Estimated by a model fitted to DFT

| crystal | functional | remark | W_sep [J m⁻²] |
|---|---|---|---|
| I-42m Cu2ZnSiTe4(103) on I-42m Cu2CdSiTe4(103) | ML-predicted r2SCAN+rVV10 | - | 1.2 |
| LaScO3(010)–Pt3Sn(111) interface | ML-predicted r2SCAN+rVV10 | this method failed a lab check: a work of adhesion's change between two substrates | 1.5 |
| P63/mcm Mn5Ge3(10-10) on Ia-3 In2O3(110) | ML-predicted r2SCAN+rVV10 | this method failed a lab check: work of separation | 1.8 |
| I4/mmm WSi2(101)/R-3c CaCO3(10-14) | ML-predicted r2SCAN+rVV10 | this method failed a lab check: work of separation | 0.7 |
| Pm-3m NiAl(111)/P21/c BaO2H2(001) | ML-predicted r2SCAN+rVV10 | this method failed a lab check: work of separation | 1.5 |
| P6/mmm SrAg5(0001)/Pnma NdGaO3(110) | ML-predicted r2SCAN+rVV10 | this method failed a lab check: work of separation | 1.2 |
| P-62m TaN(10-11) on Pnma Co2Si(001) | ML-predicted r2SCAN+rVV10 | - | 3.3 |
| Si-ended V3Si(111)–Zn(0001) interface | ML-predicted r2SCAN+rVV10 | this method has passed no lab check, and failed one on pairs that react | 2.5 |
| Im-3m Nb(110)/Pm-3m Ca3PN(110) | ML-predicted r2SCAN+rVV10 | this method failed a lab check: work of separation | 1.5 |
| P6/mmm MgB2(10-10)/Pm-3m CsAu(110) | ML-predicted r2SCAN+rVV10 | this method failed a lab check: work of separation | 1.2 |
| Pm-3m Ni3Si(100) on Im-3m W(110) | ML-predicted r2SCAN+rVV10 | - | 5.6 |
| P213 RhSi(100)/R-3m PdCoO2(0001) | ML-predicted r2SCAN+rVV10 | - | 4.5 |